Machine-learning estimates, not calculations

## CaTiO₃(001) with a Ce(111) overlayer
estimated r2SCAN+rVV10 results
remark: this method failed a lab check: a work of adhesion's change between two substrates
work of separation: 1.8 J/m²

## tetragonal MgGeAs₂(100) with an orthorhombic Li₃PO₄(101) overlayer
estimated r2SCAN+rVV10 results
work of separation: 0.8 J/m²

## cubic LaZn(110) with a hexagonal Tc(101̄0) overlayer
estimated r2SCAN+rVV10 results
work of separation: 3.3 J/m²

## rhombohedral GeTe(112̄0) with a cubic Rh(100) overlayer
estimated r2SCAN+rVV10 results
remark: this method failed a lab check: work of separation
work of separation: 3.1 J/m²

## cubic ThN(100) with an orthorhombic ZrSi₂(010) overlayer
estimated r2SCAN+rVV10 results
work of separation: 3.7 J/m²

## tetragonal GeO₂(110) with a cubic LiTl(110) overlayer
estimated r2SCAN+rVV10 results
remark: this method failed a lab check: work of separation
work of separation: 1.6 J/m²

## hexagonal ZnS(101̄0) [4H polytype] with an orthorhombic TaB(111) overlayer
estimated r2SCAN+rVV10 results
remark: this method failed a lab check: work of separation
work of separation: 1.5 J/m²

## cubic YSb(100) with an orthorhombic Pd₇Se₄(010) overlayer
estimated r2SCAN+rVV10 results
work of separation: 1.8 J/m²

## Pbam Ti9Se2(010) on P212121 Rb2S5(001)
estimated r2SCAN+rVV10 results
remark: this method failed a lab check: work of separation
work of separation: 3.1 J/m²

## orthorhombic ZrGe(001) with a TaN(101̄1) [P6̄m2] overlayer
estimated r2SCAN+rVV10 results
work of separation: 3.5 J/m²

## baddeleyite-type HfO₂(001) with a Pt₃Sn(111) overlayer
estimated r2SCAN+rVV10 results
remark: this method failed a lab check: a work of adhesion's change between two substrates
work of separation: 1.1 J/m²

## rhombohedral MnTiO₃(0001) with a hexagonal CdSe(0001)A overlayer
estimated r2SCAN+rVV10 results
work of separation: 0.8 J/m²